Estimated by a model fitted to DFT

* monoclinic HfO2 (space group P21/c), C on O's site next to interstitial Co: surrogate HSE06 (remark: shallow levels aren't counted) transition level above valence band (+8/+6) 1.55 eV